Estimates for ideal, clean interfaces

CrB-type TaB(111) on top of orthorhombic BaSiO₃(001) / surrogate r2SCAN+rVV10 (remark: this method failed a lab check: work of separation) / work of separation: 0.96 J m-2
rock-salt TbAs(100) on top of monoclinic NdS₂(100) / surrogate r2SCAN+rVV10 (remark: this method failed a lab check: work of separation) / work of separation: 1.32 J m-2
Fd-3m ZrW2(110) on Pm-3m ScRh3(100) / surrogate r2SCAN+rVV10 / work of separation: 5.96 J m-2
Pm-3m YbIn(110) on R-3m KLuS2(10-11) / surrogate r2SCAN+rVV10 (remark: this method failed a lab check: work of separation) / work of separation: 0.63 J m-2
monoclinic AlNbO₄(001) on top of hexagonal MoS₂(0001) / surrogate r2SCAN+rVV10 / work of separation: 0.35 J m-2
tetragonal TiAl₃(112) on top of cubic Cu₃NbS₄(110) / surrogate r2SCAN+rVV10 (remark: this method failed a lab check: work of separation) / work of separation: 1.31 J m-2
tetragonal Nb₃Si(110) on top of fcc Au(111) / surrogate r2SCAN+rVV10 / work of separation: 3.86 J m-2
tetragonal TaP(001) on top of tetragonal Ti₄O₅(001) / surrogate r2SCAN+rVV10 / work of separation: 3.07 J m-2
C40 NbGe₂(0001) on top of chalcopyrite MgGeAs₂(110) / surrogate r2SCAN+rVV10 (remark: this method failed a lab check: work of separation) / work of separation: 1.5 J m-2
P-3m1 TiTe2(0001) on Pnma Cr3C(001) / surrogate r2SCAN+rVV10 / work of separation: 2.04 J m-2
cubic Ag₂O(110) on top of SiO₂(110) [I4̄2d] / surrogate r2SCAN+rVV10 / work of separation: 1.55 J m-2
rhombohedral Sb₂TeSe₂(0001) on top of orthorhombic GeS(001) / surrogate r2SCAN+rVV10 / work of separation: 0.22 J m-2